Approximate values: calculated results with some random noise added.

For a complex of Li replacing Zn and a Ga-site vacancy in ZnGaInO4 (P2/m, no. 10, ordered alloy structure) (remark: Li_Zn–v_Ga(-3) can rearrange into a lower defect; Li_Zn–v_Ga can rearrange into a lower defect), the metastable trap level Et − Ev (-2/-3) at the approximate r²SCAN level of theory is 0.95 eV.
For a system consisting of F on O's site next to N on O's site in rutile SnO2 (P42/mnm) (remark: F_O–N_O(+5) may not be converged; the host may rearrange around F_O–N_O(+5)), the approximate r²SCAN metastable trap level Et − Ev (+5/+4) is about -0.53 eV.
At the approximate HSE level, the metastable trap level Et − Ev (+4/+3) for a complex of N replacing O and an O-site vacancy in MgO is about -0.03 eV.
For an In-site vacancy in bixbyite In2O3 (Ia-3, no. 206), the metastable trap level Et − Ev (-2/-3) expected from approximate PBE0 is about 2.39 eV.
With approximate r²SCAN, the metastable trap level Et − Ev (+1/0) for a complex of Hf replacing La and an O self-interstitial in A-La2O3 is about 1.4 eV.
Turning to C replacing O in o-HfO2 (Pca2_1, no. 29), the approximate HSE metastable trap level Et − Ev (0/-1) amounts to 3.21 eV.
